Predictions of a model fitted to DFT for real and hypothetical materials.

ML-r²SCAN+rVV10 predicts that amorphous Mg76B19Zr5 oxide (remark: a learned potential made the glass) has a mean bond length of 1.952 angstrom.
ML-r2SCAN gives ZrCr4Ir (F-43m) a Poisson's ratio σ of 0.298.
ML-HSE06 with spin–orbit coupling gives Si1−xGex (x = 0.125)/Si1−xGex (x = 0.25), (001) orientation, at the in-plane lattice constant of Si a predicted Eg(second layer) of 0.93 eV.
ML-r2SCAN predicts that TiMgPt4 (#47) has a spin-orbit-corrected formation energy per atom of -0.81 eV per atom.